We used a machine-learned model to estimate what the named method would give for every value below; these are not calculations or measurements. Some random noise has been added.

The ML-HSE06 data give the neutral-pair binding energy (positive when the pair is more stable than its separate neutral parts) for zinc-blende ZnS containing N at a site normally held by S and a single B atom replacing Zn as nearest neighbours as 4.0 eV.
This section concerns the Nb_i defect immediately neighbouring substitutional Li in Ge (Fd-3m), whose neutral binding energy (referenced to the two isolated neutral defects, positive if pairing is favoured) in ML-HSE06 is about 2.7 eV.
With ML-r2SCAN, the bulk-to-interface segregation energy for Sb on the Ge sublattice at the interface that Ge(001) forms with amorphous Al2Si2O7 (remark: an idealized interface; a learned potential made the glass) is -1.2 eV.
Evaluating the pairing energy (isolated neutral defects minus neutral pair, positive if bound) for a single Cu interstitial in the first coordination shell of one Ta atom in an interstitial position in Si (Fd-3m) with ML-HSE06 gives about 1.4 eV.
ML-HSE06 total neutral-cluster binding energy for a vacancy decorated with three B and one Bi on adjacent substitutional sites in Ge: 2.07 eV.
Question: For a single Ti interstitial next to an extra Hf atom between lattice sites in hexagonal La2O3, what is the association energy (energy released on pairing, with all species neutral) in ML-HSE06? Answer: about -0.2 eV.
What does ML-HSE06 give for the binding energy (cost of moving the two defects far apart, all species neutral) of the first-neighbour pair formed by interstitial Li and the H_O substitutional defect in orthorhombic Si2N2O? 2.6 eV.
We report the ML-r2SCAN+rVV10 interfacial work of separation for a layer of Y(0001) on a substrate of β-YF3-type YF3(010) with Cl at 9.9 atoms per nm² sandwiched between them (remark: this method failed a lab check: a work of adhesion's change between two substrates) as about 0.3 J/m².
Using ML-r2SCAN+rVV10, we find that the separation energy per unit area (after relaxation, impurity kept on the side that minimizes the energy) for NiAl(110) bonded to rock salt-type TiC(110) with Al at a coverage of 2/3 ML in between (remark: this method has passed no lab check, and failed one on pairs that react) is 2.47 J/m2.
If you need the interfacial segregation energy for Se on the Si sublattice at the interface between Sc5Si3 and SiGe(001) (remark: an idealized interface), ML-r2SCAN gives -3.1 eV.
The total binding energy (fully separated minus clustered, neutral charge states throughout) that ML-HSE06 assigns to a vacant site bordered by one Sb and one S in substitutional positions in silicon is 4.6 eV.
